Predictions of a model fitted to DFT for possibly hypothetical materials

Q: What does ML-DFT-r2SCAN give for amorphous W42Se58 (remark: a learned potential made the glass)?
A: The static k value is 14.4.

Q: What does ML-r2SCAN with HSE06's shift give for amorphous Zr43In15Se42 (remark: a learned potential made the glass; this method failed a lab check)?
A: The estimated Tauc gap energy ET is 2.03 eV.